Approximate values from a learned model for materials that may not exist (not first-principles results):

Formula & Space group & Case & Method & Remark & Result \\
\hline
amorphous (Ti$_{0.84}$Si$_{0.16}$)O$_{2}$ & - & - & ML-r2SCAN with HSE06's shift & a learned potential made the glass; this method failed a lab check & predicted optical gap E$_{opt}$ from Tauc extrapolation 4.11 eV \\
As3 Ga1 La2 & I$\bar{4}$m2 & Ga_La + La_Ga antisite pair, charge: 0 & ML-r2SCAN+rVV10 & - & swap energy ΔE$_{swap}$ for two nearby atoms 3.16 eV \\
Bi9 O24 Sb6 Sc1 & I4 & - & ML-r²SCAN & - & shear modulus 27.0 GPa \\
Al1 Pd5 Si1 & P4/mmm & neutral Si-site vacancy (V$_\text{Si}$), Si-rich & ML-r²SCAN & - & defect formation energy 3.42 eV \\
Mg1 O3 Ti1 & R3c & (10$\bar{1}$4) face & ML-PBEsol & - & surface energy σ 1.50 J m-2 \\
Cl10 Mg2 Sr3 & R$\bar{3}$m & - & ML-HSE06 & - & predicted band gap E$_{g}$ 6.47 eV \\
Rb2KNiF6 & Fm-3m & - & ML-HSE06 & - & predicted band gap E$_{g}$ 2.91 eV \\
Cl1 Gd3 O4 & R3m & - & ML-r²SCAN & without LO-TO splitting & ω$_{max}$(Γ) 550 cm^-1 \\
Pb3Sn on amorphous SiO2 & - & - & ML-r²SCAN & a learned potential made the glass & ideal work of separation with unrelaxed surfaces 0.04 J m-2 \\
Bi2 Cu1 Ti3 & P6$_{3}$/mmc & (30$\bar{3}$1) face & ML-r²SCAN & - & workfunction 4.04 eV \\
2L-CoBi$_{2}$O$_{4}$ & - & - & ML-r2SCAN+rVV10 & this method failed a lab check & work of adhesion 0.418 J m-2 \\
tantalum in gold at 850 K & - & - & ML-r²SCAN & - & Gibbs free energy of grain boundary segregation -0.15 eV \\